Read every value below as a machine-learned estimate of what the stated method would give, not as a calculation or measurement. Some random noise has been added.

For the work of separation (relaxed separated slabs minus the joined interface, per unit area, with the impurity on its preferred side) of the Rh (111)/Li3PO4 (110) (lithiophosphate structure) interface after the addition of 2.6e14 atoms/cm² of H (remark: not checked against measurements), ML-DFT-r2SCAN yields 0.30 J m-2.
With exchange and correlation described by ML-DFT-HSE06, the defect-pair binding energy (all species neutral, positive for attraction) for single-layer WS2 containing substitutional Bi on the W site and an adsorbed F atom as nearest neighbours is 1.5 eV.
For a layer of Pb (001) on a substrate of WSi2 (110) (molybdenum disilicide structure) with Cl at an areal density of 11.3 nm^-2 sandwiched between them (remark: not checked against measurements), the relaxed film-substrate work of separation expected from ML-DFT-r2SCAN is about 1.0 J m-2.
With the ML-DFT-r2SCAN functional, the dopant segregation energy for a substitutional In atom at the interface that Si (001) forms with AuAl2 (remark: an idealized interface) works out to -1.9 eV.
Note on the interface between In (101) and Mo2C (111) (ζ-Fe2N structure) containing a sheet density of 9.2e14 N atoms per cm² (remark: not checked against measurements): interfacial work of separation (both surfaces relaxed, impurity retained by the one that binds it more strongly) with ML-DFT-r2SCAN is about 1.1 J m-2.
We consider Cd (0001) on V-terminated SrVO3 (001) (cubic perovskite structure) with Cl impurities at 1.3e15 cm⁻² trapped beneath the film (remark: this method has passed no lab check, and failed one on pairs that react), for which the ML-r²SCAN+rVV10 work of separation after relaxation is 1.10 J m-2.
ML-DFT-HSE06 puts the attachment energy (one extra neutral interstitial joining a neutral cluster, positive if bound) for one Na atom in an interstitial position added to the N3V complex in diamond-cubic Ge at about 3.44 eV.
Here the complex binding energy (neutral defects, energy released on pairing) for the antimony–oxygen complex (Sb_Ge–O_i) in Ge is given by ML-DFT-HSE06 as 0.5 eV.
Question: For one Ag atom in an interstitial position sitting between the amorphous Zr0.8Sc0.2O1.9 film and the Ge (001) surface (remark: an idealized interface; a learned potential made the glass), what is the interface segregation energy (referenced to the dopant inside the semiconductor, negative if the best interface site attracts it) in ML-DFT-r2SCAN? Answer: -1.9 eV.
For Ni (001) deposited over 3.8 S atoms per square nanometre on Mg-terminated KMgF3 (001) (cubic perovskite structure) (remark: this method failed a lab check: a work of adhesion's change between two substrates), the work of separation at the ML-r²SCAN+rVV10 level of theory is about 0.3 J m-2.
Going by ML-DFT-HSE06, the binding energy (positive if they attract) (between neutral defects) for interstitial Ni next to interstitial vanadium in Cu2O (Pn-3m) should be 0.71 eV.
Based on ML-DFT-r2SCAN, the segregation energy per atom (most stable interface position minus a position inside the semiconductor) for Hf2Cu on Si (001) with one As atom in place of a host Si atom at the interface (remark: an idealized interface) is estimated at -1.29 eV.
Next is Sc on Zn's site next to interstitial vanadium in ZnTe (F-43m), where ML-DFT-HSE06 puts the E_b for neutral defects (positive means attraction) at 1.06 eV.
For reference, the ML-DFT-HSE06 binding energy Eb for neutral defects (positive means attraction) for the (Ag_Zr + Mo_Zr) complex in baddeleyite (ZrO2) is 2.0 eV.
For the complex binding energy for neutral defects (energy released on pairing) for an oxygen-for-sulfur substitution adjacent to a boron-for-zinc substitution in zincblende ZnS, the ML-DFT-HSE06 value is 1.4 eV.
Property: separation energy per unit area (after relaxation, impurity kept on the side that minimizes the energy); system: Co (0001) on Ga2O3 (100) (β-gallia structure) with 11.4 atoms/nm² of N between them (remark: this method failed a lab check: a work of adhesion's change between two substrates); ML-r²SCAN+rVV10 value: about 0.4 J m-2.
The entry for a single O interstitial at the interface of Cr on Ge (111) (remark: an idealized interface) records the ML-DFT-r2SCAN best-site segregation energy as about -1.1 eV.
